Pt₅Mo₂Co (Pbam) by ML-DFT-r2SCAN -> spin polarisation of current 4 %
AlCoInPt (P21/c) by ML-DFT-r2SCAN -> spin polarisation of current 47 %
VTi3Co12 (P4/mmm) by ML-DFT-r2SCAN -> spin polarisation of current -43 %
Eu₂Ga₂Ta (C2/c) by ML-DFT-r2SCAN -> spin polarisation of current -29 %
Nb5V5Ru12Rh2 (Immm) by ML-DFT-r2SCAN -> spin polarisation of current 0 %
Ti₄VGa₃ (I4/mcm) by ML-DFT-r2SCAN -> spin polarisation of current 3 %
Sc5Cu2Pt (I4/mcm) by ML-DFT-r2SCAN -> spin polarisation of current -2 %
Ni₉MgY₂ (P4/mmm) by ML-DFT-r2SCAN -> spin polarisation of current 12 %
Cs₂MnAt₂I₄ (I4/mmm) by ML-r²SCAN+rVV10 -> spin polarisation of current 86 %
ZrMn₁₀Ga₂ (Cmcm) by ML-DFT-r2SCAN -> spin polarisation of current 8 %
La₄Sc₆FeNiRu₅ (Cm) by ML-DFT-r2SCAN -> spin polarisation of current 2 %
MnGa₅Al₄ (P4/mmm) by ML-DFT-r2SCAN -> spin polarisation of current 11 %
MoCoSi (Pmma) by ML-DFT-r2SCAN -> spin polarisation of current 10 %
CsPu2F8 (C2/m) by ML-r²SCAN+U -> spin polarisation of current 100 %
NiSi₂Pt₂ (R3̄m) by ML-DFT-r2SCAN -> spin polarisation of current 12 %
La₂Ca₂Ru (C2/m) by ML-DFT-r2SCAN -> spin polarisation of current -1 %
Ti2FeIn2 (I4/mmm) by ML-DFT-r2SCAN -> spin polarisation of current 14 %
Li12U4C3N (Pm-3m) by ML-DFT-r2SCAN -> spin polarisation of current -18 %
Mg₅Ni₄In (C2/m) by ML-DFT-r2SCAN -> spin polarisation of current 37 %
PtNiRuAl (F4̄3m) by ML-DFT-r2SCAN -> spin polarisation of current 46 %
Mn₃NiIr₄ (Pmmm) by ML-DFT-r2SCAN -> spin polarisation of current 12 %
Y₂SiCu₉ (R3̄m) by ML-DFT-r2SCAN -> spin polarisation of current 1 %
Ba₄Nd₇Cu₇Ge₂Bi₁₉ (P4mm) by ML-r²SCAN+rVV10 (remark: 4f moments left out) -> spin polarisation of current -6 %
Tm₂MnN₃ (P1) by ML-DFT-r2SCAN (remark: 4f moments left out) -> spin polarisation of current 60 %